Estimated by a model fitted to DFT

Compound  Method  Remark  Separation work [J/m²]
α-Th(100)/orthorhombic RbO(013) interface  surrogate r2SCAN+rVV10  this method failed a lab check: work of separation  0.52
orthorhombic Mo$_{2}$C(010)/CsCl-type TbMg(100) interface  surrogate r2SCAN+rVV10  -  3.62
CsCl-type YAg(111)/monoclinic In$_{2}$Ge$_{2}$O$_{7}$(010) interface  surrogate r2SCAN+rVV10  this method failed a lab check: work of separation  3.13
rhombohedral PdCoO$_{2}$(0001)/anti-K2NiF4-type Ca$_{4}$Bi$_{2}$O(001) interface  surrogate r2SCAN+rVV10  this method failed a lab check: work of separation  2.67
cubic ScAl$_{3}$(110)/Chevrel-phase Mo$_{3}$Te$_{4}$(01$\bar{1}$2) interface  surrogate r2SCAN+rVV10  -  1.28
D03-ordered Fe$_{3}$Al(100)/trigonal TiS$_{2}$(0001) interface  surrogate r2SCAN+rVV10  this method failed a lab check: work of separation  2.46
tetragonal SnO(001)/tetragonal Sr$_{3}$Ti$_{2}$O$_{7}$(001) interface  surrogate r2SCAN+rVV10  -  0.39
full-Heusler Co$_{2}$FeAl(111)/tetragonal ZrSiS(001) interface  surrogate r2SCAN+rVV10  -  1.86